These calculated values have been blurred a little, so none is exact.

Property: binding energy of the complex (energy released on pairing) for Si_Zr[0] + Ti_Zr[1-] → (Si_Zr–Ti_Zr)[1-]; system: Si on Zr's site next to Ti on Zr's site in monoclinic ZrO2 (P21/c); approximate r²SCAN value: about 0.37 eV.
Density functional theory with approximate HSE06 puts the binding energy of the complex (energy released on pairing) for Be_Si[2-] + F_C[1+] → (Be_Si–F_C)[1-] for the Be-F pair (Be_Si–F_C) in 4H-silicon carbide (P63mc) at 3.25 eV.
The table lists the approximate r²SCAN binding energy of the complex (energy released on pairing) for N_O[1+] + N_O[3+] → (N_O–N_O)[4+] for N on O's site next to N on O's site in MgO (Fm-3m) (remark: N_O–N_O(+4) may not be converged) as about 4.21 eV.
In approximate r²SCAN, the migration energy (E_m) for three-dimensional transport associated with Li migration by the interstitial mechanism in GaP (F-43m, zinc-blende, charge +1) is 0.4 eV.
Approximate HSE06+SOC valence band offset (Ge relative to Si0.75Ge0.15625Sn0.09375) for Ge/Si0.75Ge0.15625Sn0.09375 on Ge(001): about 0.3 eV.
Based on approximate r2SCAN+rVV10 with HSE06 band edges, the conduction band offset (Si2CN4 relative to SiC) for the Aea2 Si2CN4 (100)/F-43m SiC (110) heterointerface is estimated at 2.8 eV.
Based on approximate HSE06, the binding energy of the complex (energy released on pairing) for P_C[1+] + F_i[1+] → (P_C–F_i)[2+] for P on C's site next to interstitial F in 4H-SiC (P63mc) (remark: P_C–F_i(+2) is lower with its parts further apart) is estimated at about -0.49 eV.
The approximate r²SCAN number for the W_sep (unrelaxed) of crystalline Ag on amorphous Al2O3 with 2 O/nm² between them (remark: a learned potential made the glass) is 1.6 J m⁻².
Modelling Fm-3m TaC(100) on R-3m RbLaSe2(0001) (remark: this method failed a lab check: a barrier's change between two metals on one substrate) with approximate r2SCAN+rVV10 with HSE06 band edges, one finds that the p-type SBH is 0.27 eV.
For Ag diffusing interstitially in ZnO (zinc oxide) (charge state +1), approximate HSE06 gives the migration energy in the (0 0 1) plane as 0.22 eV.
For Ga on Ti's site next to interstitial H in rutile TiO2 (P42/mnm) (remark: sensitive to the host's soft mode), the binding energy of the complex (energy released on pairing) for Fermi level in the middle of the gap at the approximate HSE06 level of theory is about 0.38 eV.
The entry for Cr migration by the interstitial mechanism in Si3N4 (P63/m, β-phase, charge +1, unpaired electrons: 5) records the approximate HSE06 migration barrier along [0 0 1] as about 0.20 eV.
